Estimates, from a fitted model

For each compound: ML-estimated dielectric constant; ML-estimated incompressibility [GPa]
Sr<sub>0.9</sub>Ca<sub>0.1</sub>HfO<sub>3</sub> = 28.0 164
RbSb(SO<sub>4</sub>)<sub>2</sub> = 11.9 22.8
Sc2Mn1.92Fe0.08O7 (Fd-3m) = 22.9 228
SbO<sub>2</sub>F = 12.1 64
CeSc2BrO4 = 14.8 100
YNbS<sub>4</sub> = 17.5 73
ScTiIO<sub>6</sub> = 25.3 82
Sm<sub>1.5</sub>Sc<sub>1.5</sub>ReO<sub>8</sub> = 22.6 156